None of the values below was calculated or measured; each is a machine-learned estimate of what the named method would yield. Some random noise has been added.

Evaluating the pairing energy (positive means attraction) for neutral defects for the Nᵢ–Re(Sc) center in cubic scandia with ML-hybrid DFT (HSE06) gives 2.70 eV.
Applied to the Pd(111)-on-VB(111) interface carrying an amount of Al equivalent to 3/4 ML (remark: this method has passed no lab check, and failed one on pairs that react), ML-r²SCAN+rVV10 gives the relaxed work of separation (cost per unit area of detaching the film, with the impurity on the more favourable face) as 3.1 J/m².
Evaluating the impurity-modified work of separation for Pt(001) deposited over Si at a coverage of 1/3 ML on RuO2(100) (remark: not checked against measurements) with ML-DFT (r2SCAN) gives 1.6 J/m².
Within ML-hybrid DFT (HSE06), the binding energy (positive if they attract) (between neutral defects) for a Ni–Ta defect pair (Ni_i–Ta_In) in cubic indium oxide comes to about -0.2 eV.
Here the neutral-pair binding energy for P at a site normally held by Se with Si on the Mo sublattice as its nearest neighbour in ML MoSe2 is given by ML-hybrid DFT (HSE06) as 0.3 eV.
Turning to Sb on a host lattice site at the interface of Ge(001) with an overlayer of a-Tm0.9Zn0.1O1.45 (remark: an idealized interface; a learned potential made the glass), the ML-DFT (r2SCAN) interfacial dopant segregation energy amounts to about -1.2 eV.
Within ML-hybrid DFT (HSE06), the interstitial trapping energy for the Cr interstitial added to the dopant-decorated vacancy SnV in diamond-cubic Ge (Fd-3m) (remark: all defects neutral) comes to 2.3 eV.
In the ML-hybrid DFT (HSE06) description of a defect pair of interstitial silver and the molybdenum self-interstitial in molybdenite (MoS2) (P63/mmc, No. 194), the binding energy (positive if they attract) (between neutral defects) is about 0.3 eV.
The pairing energy (neutral defects, energy cost of separating the pair) that ML-hybrid DFT (HSE06) assigns to a tungsten–carbon defect pair (WGe–CSi) in zinc-blende Si0.5Ge0.5 (ordered alloy phase) is 1.5 eV.
Going by ML-hybrid DFT (HSE06), the binding energy of the complex (positive if bound) for neutral pair from neutral constituents for Mo on Si's site next to Ni on Si's site in diamond cubic Si (Fd-3m) should be 0.9 eV.
Within ML-hybrid DFT (HSE06), the pairing energy (neutral pair from neutral constituents, positive if bound) for a pair made of a C interstitial and a substitutional Au atom in α-Ge comes to 0.77 eV.
